Surrogate-model predictions

Compound  Theory  Remark  Ideal work of separation [J/m²]
cubic CoGa(110)/perovskite GdScO3(100)  ML-r2SCAN+rVV10  this method failed a lab check: work of separation  1.24